Output of a DFT surrogate

Calculations on ErAu in contact with AlGaN2 (000-1) with ML-r2SCAN with HSE06 band edges (remark: this method failed a lab check; 4f levels left out) yield a Schottky barrier height for electrons of 1.6 eV.
With ML-r2SCAN+rVV10, we obtain for monoclinic Sb4TeSe6 [P21] a conduction-band effective mass of 0.4 m_e.
With ML-r2SCAN+rVV10, we obtain for glassy Ta0.89W0.11Ox (remark: a learned potential made the glass) a mass density (ρ) of 7.2 g/cm^3.
Calculations on tetragonal Ti6ReN4 [I4/mmm] with ML-DFT-r2SCAN yield an intrinsic resistivity at 300 K of 29 μΩ cm.
With ML-r2SCAN+rVV10, we obtain for the (230) surface of Mn3SiSe5 [Pmn21] a surface energy σ of 0.5 J/m^2.
Calculations on a β-Al0.5In0.5GaO3/β-AlGaO3 heterostructure grown on β-Al0.5In0.5GaO3(010) with an ML model of a dielectric-dependent hybrid+SOC (remark: this method failed a lab check) yield a valence band discontinuity ΔEv (positive if higher in β-Al0.5In0.5GaO3) of 0.2 eV.
Calculations on tetragonal Ca2Mg2Cu2As3Pt9 [P-4m2] with ML-DFT-r2SCAN yield an estimated energy gap of 0.0 eV.
With ML-HSE06+SOC, we obtain for a gallium arsenide/AlPSb (Sb content 31.25%) heterostructure grown on InP(001) (remark: this method failed a lab check) a valence band discontinuity ΔEv (positive if higher in GaAs) of 0.3 eV.
Calculations on a film of P6/mmm hafnium diboride (10-11) on Pnma calcium stannate (010), coincidence cell 3 with ML-r2SCAN+rVV10 with HSE06 band edges (remark: this method failed a lab check) yield a Schottky barrier height for electrons of 0.7 eV.
Calculations on Al with Hf in solid solution (750 K) with ML-DFT-r2SCAN yield a Gibbs energy of GB segregation of -0.3 eV.
Calculations on the tungsten monoboride (112) (α-MoB type)/nickel (111) interface with ML-r2SCAN+rVV10 (remark: this method failed a lab check) yield an ideal work of separation of 4.5 J/m^2.
Calculations on glassy titanium oxynitride (TiO1.797N0.135) with ML-r2SCAN+rVV10 (remark: a learned potential made the glass) yield a formation energy E_f of -3.1 eV/atom.
Calculations on a strontium titanate/Ba0.5Ca0.5SnO3 heterostructure grown on KNbO3(001) with an ML model of a dielectric-dependent hybrid+SOC (remark: this method failed a lab check) yield a valence band discontinuity ΔEv (positive if higher in SrTiO3) of 1.0 eV.
With ML-DFT-r2SCAN, we obtain for a neutral vacant rubidium site in cubic Rb4GeS4 [Pa-3] (Rb-rich conditions) an E_f of 3.6 eV.
Calculations on tetragonal CaCdZn2S4 [I-42m] with ML-DFT-r2SCAN yield a formation energy per atom of -1.2 eV/atom.
Calculations on Fm-3m NaF(100) on P63/mmc CuScO2(10-10) with ML-r2SCAN+rVV10 with HSE06 band edges yield a valence band discontinuity ΔEv (positive if higher in NaF) of -4.5 eV.